Surrogate-model predictions

Q: What does ML-predicted HSE06 give for a C_O substitution paired with a H atom at an interstitial site in θ-Al2O3 (remark: shallow levels aren't counted)?
A: The (0/-1) level measured from the valence band maximum is 4.43 eV.

Task: estimate the ML-predicted HSE06 result for W in place of one Hf atom beside a Nb_Hf substitution in monoclinic HfO2 (remark: shallow levels aren't counted).
Answer: transition level above valence band (+3/+2) 2.67 eV